Estimated by a model fitted to DFT

The nearest-neighbour configuration of Ga on the C sublattice and one C atom in place of a host Si atom in zinc-blende SiC was studied in ML-HSE06, where its pair binding energy for a Fermi level at the valence band's top equals 2.12 eV.
Diffusing Ge interstitials carrying total charge 0 in zinc-blende InP was studied in surrogate r2SCAN, where its migration enthalpy equals 0.79 eV.
The nearest-neighbour configuration of B on the Hf sublattice and Te on the O sublattice in monoclinic HfO2 (P21/c) was studied in ML-estimated HSE06, where its fixed-charge binding energy (q = -1) equals 2.48 eV.
A Sn atom occupying a Ga site beside Sn in place of one Ga atom in zinc-blende GaP (F-43m) was studied in ML-predicted HSE06, where its binding energy in the neutral charge state equals -0.33 eV.